{"compound": "RuPtCuSi", "space_group": "F-43m, cubic", "method": "ML-DFT-r2SCAN", "formation energy per atom [eV per atom]": -0.4}
{"compound": "C12H8O14Sr2", "space_group": "P-1, triclinic", "method": "ML-r²SCAN+rVV10", "hole mass [mₑ]": 7}